Estimated by a model fitted to DFT

crystal	symmetry	case	method	result
HfO2	Pca21	C on O's site next to interstitial Cu	ML-estimated HSE06	E_bind (positive if bound) for neutral defects 3.5 eV
rutile tin dioxide	P4_2/mnm, tetragonal	substitutional Ga on the Sn site paired with substitutional Si on the Sn site (Ga_Sn–Si_Sn)	ML-predicted HSE06	E_bind (positive if bound) for Ga_Sn^-1 + Si_Sn^0 ⇌ (Ga_Sn–Si_Sn)^-1 0.12 eV
low quartz (silica)	-	substitutional Y on the Si site paired with interstitial O (Y_Si–O_i)	estimated HSE06	E_bind (positive if bound) for Fermi level at the conduction band minimum -0.79 eV
theta-alumina	-	substitutional Sr on the Al site paired with a Be interstitial defect (Sr_Al–Be_i)	surrogate HSE06	E_bind (positive if bound) for Fermi level in the middle of the gap 1.54 eV